Surrogate-model predictions

crystal  method  remark  work of separation [J/m²]
tetragonal YSi2(001)/cubic ZrCoBi(100) interface  estimated r2SCAN+rVV10  this method failed a lab check: work of separation  2.5
Pnma Nb2C(100) on Pnma Mg2SiO4(100)  estimated r2SCAN+rVV10  this method failed a lab check: work of separation  2.5
Pm-3m Ni3Ge(110) on Fm-3m MgSe(100)  estimated r2SCAN+rVV10  this method failed a lab check: work of separation  1.7
tetragonal TbVO4(100)/rhombohedral Tl2O(0001) interface  estimated r2SCAN+rVV10  -  0.4
orthorhombic AlGaN2(100) [wurtzite (11-20)]/orthorhombic Sr3P4(010) interface  estimated r2SCAN+rVV10  -  0.9
calcium hexaboride-type LaB6(111) covered by Re(0001)  estimated r2SCAN+rVV10  this method has passed no lab check, and failed one on pairs that react  3.1
CrB-type NbB(111) covered by Pt3Sn(111)  estimated r2SCAN+rVV10  this method has passed no lab check, and failed one on pairs that react  3.9
Pnma BaCeO3(010) on P63/m PrBr3(11-20)  estimated r2SCAN+rVV10  -  0.4
cubic VH2(111)/cubic Li2Te(111) interface  estimated r2SCAN+rVV10  this method failed a lab check: work of separation  0.4
cubic ZrIr3(100)/tetragonal Cu2ZnSnS4(100) interface  estimated r2SCAN+rVV10  this method failed a lab check: work of separation  3
hexagonal Tc(10-11)/orthorhombic VB(111) interface  estimated r2SCAN+rVV10  -  5.7
hexagonal Be(0001)/tetragonal Sr2Nb5O9(001) interface  estimated r2SCAN+rVV10  -  1.4
cubic ZrW2(110)/rhombohedral LiRhO2(0001) interface  estimated r2SCAN+rVV10  this method failed a lab check: work of separation  1.9
tetragonal CuAl2(101)/orthorhombic BeSiN2(010) interface  estimated r2SCAN+rVV10  this method failed a lab check: work of separation  2.2
Pm-3m TbMg(100) on Fm-3m Cs2SnCl6(100)  estimated r2SCAN+rVV10  this method failed a lab check: work of separation  1.1
Ti-terminated Mn5Si3-type Ti5Si3(0001) covered by Fe(110)  estimated r2SCAN+rVV10  this method has passed no lab check, and failed one on pairs that react  4.2
cubic Nb3Sn(100)/orthorhombic FeAl3Si2(001) interface  estimated r2SCAN+rVV10  -  3.7
tetragonal IrO2(110)/cubic Na2Se(111) interface  estimated r2SCAN+rVV10  this method failed a lab check: work of separation  1.1
hexagonal CuScO2(10-10)/monoclinic ZrMo2O8(20-1) interface  estimated r2SCAN+rVV10  -  1
triclinic HfZrO4(101) [baddeleyite (-101)]/trigonal SrZn2As2(10-11) interface  estimated r2SCAN+rVV10  -  1
tetragonal Ta2Se(001)/cubic TaC(100) interface  estimated r2SCAN+rVV10  -  0.8
tetragonal NbP(103)/cubic ZrRu(100) interface  estimated r2SCAN+rVV10  -  4.1
cubic Nb3Sn(100)/orthorhombic V2C(110) interface  estimated r2SCAN+rVV10  -  4.3
C(0001) (graphite type) covered by Cd(0001)  estimated r2SCAN+rVV10  this method failed its lab check  0.4
R-3m Y2C(0001) on Fd-3m LaMg2(111)  estimated r2SCAN+rVV10  -  1.9
P63/mmc Ti3AlC2(0001) on Pm-3m TiIr3(111)  estimated r2SCAN+rVV10  -  5.5
cubic YAg(100)/tetragonal MgH2(110) interface  estimated r2SCAN+rVV10  this method failed a lab check: work of separation  1.6
rhombohedral Mo3Te4(11-20)/rhombohedral InSe(0001) interface  estimated r2SCAN+rVV10  this method failed a lab check: work of separation  0.2
hexagonal Co(10-10)/hexagonal NiAs(10-10) interface  estimated r2SCAN+rVV10  -  2.6
ZrO2(110) (polar orthorhombic hafnia type) covered by Cu3Au(111)  estimated r2SCAN+rVV10  this method failed a lab check: a work of adhesion's change between two substrates  1.2
rhombohedral FeBO3(0001)/tetragonal SnO2(100) interface  estimated r2SCAN+rVV10  -  0.5
Pnma IrSi(011) on Pm-3m TmMg(110)  estimated r2SCAN+rVV10  -  3.6